formula	space group	system	functional	result
Tl2MoO4	P21/c	at 300 K	ML-DFT (r2SCAN)	percent 4-phonon contribution to τ⁻¹ of heat-carrying phonons 23
Ba5PdS8	F-43m	-	ML-DFT (r2SCAN)	Poisson's ratio ν 0.39